Surrogate-model predictions

crystal & functional & ideal work of separation [J/m^2] \\
\hline
Mo3Si(110) covered by Ti3AlN(100) & ML-estimated r²SCAN+rVV10 & 3.9 \\